Machine-learning estimates, not calculations

Ta(110) on NbB(010) (CrB structure) / ML-predicted r2SCAN+rVV10 (remark: this method has passed no lab check, and failed one on pairs that react) / interface separation energy: 4.76 J/m^2
ZrRh$_{3}$ (111)/Ba$_{3}$V$_{2}$O$_{8}$ (0001) junction / ML-predicted r2SCAN+rVV10 (remark: this method failed a lab check: work of separation) / work of separation per unit area: 1.17 J/m^2
Ni$_{3}$Sn$_{4}$ (001)/Pt (111) junction / ML-predicted r2SCAN+rVV10 / work of separation per unit area: 3.37 J/m^2
AuZn (110)/InGaSb$_{2}$ (100) [zincblende (110)] junction / ML-predicted r2SCAN+rVV10 (remark: this method failed a lab check: work of separation) / work of separation per unit area: 1.2 J/m^2
Co$_{2}$MnSi (110)/YB$_{2}$ (11$\bar{2}$0) junction / ML-predicted r2SCAN+rVV10 / work of separation per unit area: 3.14 J/m^2
CuTe (001)/TaSi$_{2}$ (0001) junction / ML-predicted r2SCAN+rVV10 / work of separation per unit area: 1.25 J/m^2
NbTe$_{4}$ (100)/hexagonal Co (0001) junction / ML-predicted r2SCAN+rVV10 / work of separation per unit area: 1.45 J/m^2
TaO$_{2}$ (100)/PtGe$_{2}$ (010) junction / ML-predicted r2SCAN+rVV10 / work of separation per unit area: 0.85 J/m^2
Y$_{4}$C$_{5}$ (010)/TaIrTe$_{4}$ (001) junction / ML-predicted r2SCAN+rVV10 / work of separation per unit area: 1.32 J/m^2
Co$_{2}$Si (001)/HfSe$_{2}$ (0001) junction / ML-predicted r2SCAN+rVV10 (remark: this method failed a lab check: work of separation) / work of separation per unit area: 0.81 J/m^2
Pnma IrGe(001) on Pm-3m RuAl(110) / ML-predicted r2SCAN+rVV10 / work of separation per unit area: 3.34 J/m^2
AuSn$_{4}$ (010)/SnTe (110) junction / ML-predicted r2SCAN+rVV10 (remark: this method failed a lab check: work of separation) / work of separation per unit area: 0.55 J/m^2
Nb$_{4}$O$_{5}$ (100)/TlSbTe$_{2}$ (10$\bar{1}$4) junction / ML-predicted r2SCAN+rVV10 (remark: this method failed a lab check: work of separation) / work of separation per unit area: 2.13 J/m^2
Pb (001) on NbSi$_{2}$ (11$\bar{2}$1) (C40 structure) / ML-predicted r2SCAN+rVV10 (remark: this method has passed no lab check, and failed one on pairs that react) / interface separation energy: 1.44 J/m^2
Fd-3m YPt2(111) on P63/mmc Be(0001) / ML-predicted r2SCAN+rVV10 / work of separation per unit area: 3.62 J/m^2
Ba(110) on SiC(10−10) (4H structure) / ML-predicted r2SCAN+rVV10 (remark: this method failed its lab check) / interface separation energy: 2.31 J/m^2
F-43m InP(100) on P21/c NdSe2(100) / ML-predicted r2SCAN+rVV10 / work of separation per unit area: 0.85 J/m^2
LiAlSi (100)/BaZrN$_{2}$ (001) junction / ML-predicted r2SCAN+rVV10 / work of separation per unit area: 2.01 J/m^2
ScNbO$_{4}$ (010)/CdTe (110) junction / ML-predicted r2SCAN+rVV10 / work of separation per unit area: 0.33 J/m^2
Os (0001) on HfSi$_{2}$ (101) (C49 structure) / ML-predicted r2SCAN+rVV10 (remark: this method has passed no lab check, and failed one on pairs that react) / interface separation energy: 3.97 J/m^2
Ir (001) on W$_{5}$Si$_{3}$ (101) (W5Si3 structure) / ML-predicted r2SCAN+rVV10 (remark: this method has passed no lab check, and failed one on pairs that react) / interface separation energy: 5.61 J/m^2
HoAs (100)/IrSi (011) junction / ML-predicted r2SCAN+rVV10 / work of separation per unit area: 1.81 J/m^2
P63/mmc MoS2(0001) on Fddd BaAu2P4(001) / ML-predicted r2SCAN+rVV10 / work of separation per unit area: 0.31 J/m^2
ScPd$_{3}$ (100)/SrPd$_{5}$ (0001) junction / ML-predicted r2SCAN+rVV10 / work of separation per unit area: 4.08 J/m^2